Properties predicted by machine learning for possibly hypothetical materials (not simulated directly).

crystal & symmetry & theory & C11 [GPa] \\
\hline
Zr₁₀Al₁₀Cr₂FeRu₃ & Cmcm & ML-r²SCAN & 220 \\
Sr₃V₂S₈ & R3̄m & ML-r2SCAN+rVV10 & 68 \\